This document contains no calculations or measurements, only machine-learned estimates of what each named method would give. Some random noise has been added.

Evaluating the solute segregation energy (energy with the dopant at its preferred interface site less that with it in the semiconductor) for a single B atom replacing Si at the buried interface of Li-covered Si(111) (remark: an idealized interface) with ML-DFT (r2SCAN) gives -0.5 eV.
The predicted interface segregation energy for the TaGe₂/Si(100) interface with Bi on the Si sublattice (remark: an idealized interface), using ML-DFT (r2SCAN), is -0.9 eV.
The ML-DFT (r2SCAN) functional places the interface segregation energy for an interstitial W atom at the SiGe(100) face beneath a layer of TiGe₂ (C54) (remark: an idealized interface) at about -1.82 eV.
Based on ML-DFT (r2SCAN), the bulk-to-interface transfer energy (dopant energy at the best interface site minus that in the semiconductor) for P on a host lattice site at the boundary between Si(100) and a film of a-Al₂Mg₂O₅ (remark: an idealized interface; a learned potential made the glass) is estimated at about -0.5 eV.
System: In on the Si sublattice at the interface of HfW₂ (relaxed from COD 1538989) on Si(110) (remark: an idealized interface); functional: ML-DFT (r2SCAN); segregation energy: -1.3 eV.
Our ML-DFT (r2SCAN) estimate of the best-site segregation energy for Mg occupying one Si site at the interface that Si(111) forms with Pd (fcc) (remark: an idealized interface) is -3.7 eV.
Applied to interstitial Ru located at the SiGe₃(001)/a-ZrO₁.₇₁N₀.₁₉ boundary (remark: an idealized interface; a learned potential made the glass), ML-DFT (r2SCAN) gives the interfacial segregation energy as about -1.51 eV.
For Al at an interstitial site sitting between the V₃Pt film and the Si(111) surface (remark: an idealized interface), the ML-DFT (r2SCAN) interfacial segregation energy (energy at the preferred interface site, taking the semiconductor interior as zero) is -1.9 eV.
Here the best-site segregation energy for an interface between Mo₃Ge and Si(110) containing a single Mn interstitial (remark: an idealized interface) is given by ML-DFT (r2SCAN) as about -2.61 eV.
The short answer is that the ML-DFT (r2SCAN) segregation energy (final minus initial energy as the dopant leaves the semiconductor interior for the best interface site) for substitutional Al on the Si site at the interface that SiGe(100) forms with Hf₂Si (remark: an idealized interface) is -1.2 eV.
Our ML-DFT (r2SCAN) estimate of the interface segregation energy for W at an interstitial site at the Si(110) face beneath a layer of La (remark: an idealized interface) is -2.57 eV.
Evaluating the interface segregation energy (referenced to the dopant inside the semiconductor, negative if the best interface site attracts it) for an extra W atom between lattice sites at the junction of CoSi and SiGe(110) (remark: an idealized interface) with ML-DFT (r2SCAN) gives about -2.9 eV.
The ML-DFT (r2SCAN) result for the best-site segregation energy (interface minus semiconductor interior) of interstitial H at the interface that Si(111) forms with Sn (remark: an idealized interface) is about -0.56 eV.
Method: ML-DFT (r2SCAN); property: interfacial dopant segregation energy; structure: F at an interstitial site in the interfacial region of a-Y₂Zr₂O₇/Si₃Ge(001) (remark: an idealized interface; a learned potential made the glass); value: -1.68 eV.
